Estimated by a model fitted to DFT

compound  functional  remark  W<sub>sep</sub> [J/m²]
bcc niobium (110)/cubic TiIr<sub>3</sub> (100) junction  ML-r²SCAN+rVV10  -  6.38
cubic calcium (100)/half-Heusler VFeSb (100) junction  ML-r²SCAN+rVV10  this method failed a lab check: work of separation  2.25
rhodium (001)–tantalum pentoxide (111) (B-type pentoxide structure) interface  ML-r²SCAN+rVV10  this method failed a lab check: a work of adhesion's change between two substrates  1.4
CsCl-type TbZn (110)/cubic ScPd<sub>3</sub> (111) junction  ML-r²SCAN+rVV10  -  3.02
cubic cobalt disilicide (111)/orthorhombic disilicon dinitride oxide (010) junction  ML-r²SCAN+rVV10  this method failed a lab check: work of separation  2.04
tetragonal Zr<sub>5</sub>Te<sub>4</sub> (110)/hexagonal titanium (10-10) junction  ML-r²SCAN+rVV10  -  2.21
tetragonal Ba<sub>2</sub>ZrO<sub>4</sub> (110)/trigonal thulium oxysulfide (01-11) junction  ML-r²SCAN+rVV10  -  1.29
AgMg (110)–lanthanum aluminate (11−20) (rhombohedral perovskite structure) interface  ML-r²SCAN+rVV10  this method failed a lab check: a work of adhesion's change between two substrates  1.3
Fm-3m BaS(100) on Fm-3m Xe(110)  ML-r²SCAN+rVV10  -  0.11
B2 VTc (111)/fcc palladium (111) junction  ML-r²SCAN+rVV10  -  4.8
Pm-3m YAg(110) on Cmcm TaB(010)  ML-r²SCAN+rVV10  -  3.37
delafossite PtCoO<sub>2</sub> (0001)/cubic sodium sulfide (111) junction  ML-r²SCAN+rVV10  this method failed a lab check: work of separation  1.24
monoclinic ScAl<sub>3</sub>N<sub>4</sub> (010) [wurtzite (11-20)]/perovskite gadolinium scandate (110) junction  ML-r²SCAN+rVV10  -  2.56
P-6m2 MoC(10-10) on Pnma ThSe2(101)  ML-r²SCAN+rVV10  this method failed a lab check: work of separation  1.06
Pnma SrRuO3(100) on R-3 CaSnO3(10-14)  ML-r²SCAN+rVV10  this method failed a lab check: work of separation  1.92
I4/mcm Ta2B(001) on Pm-3m MgPd(100)  ML-r²SCAN+rVV10  -  3.94
rhombohedral RbDyO<sub>2</sub> (10-14)/orthorhombic Ba<sub>2</sub>ZnSb<sub>2</sub> (110) junction  ML-r²SCAN+rVV10  -  0.58
B2 TiRe (110)/cubic cobalt monosilicide (111) junction  ML-r²SCAN+rVV10  -  4.9
gold (001)–Sr-terminated strontium zirconate (010) (orthorhombic perovskite structure) interface  ML-r²SCAN+rVV10  this method failed a lab check: a work of adhesion's change between two substrates  0.91
P63/mmc Ta2AlC(0001) on P42/mnm IrO2(100)  ML-r²SCAN+rVV10  -  5.51
fluorite-type praseodymium dihydride (110)/trigonal MgBe<sub>2</sub>N<sub>2</sub> (10-11) junction  ML-r²SCAN+rVV10  this method failed a lab check: work of separation  0.82
hexagonal cobalt (10-10)/cubic cesium auride (110) junction  ML-r²SCAN+rVV10  this method failed a lab check: work of separation  1.23
Ca2Ta2O7(100) [Fd-3m] on an Ag2BaSnSe4(001) [I222] substrate  ML-r²SCAN+rVV10  -  1.12
trigonal V<sub>6</sub>C<sub>5</sub> (0001)/tetragonal Ta<sub>3</sub>B<sub>2</sub> (110) junction  ML-r²SCAN+rVV10  -  5.8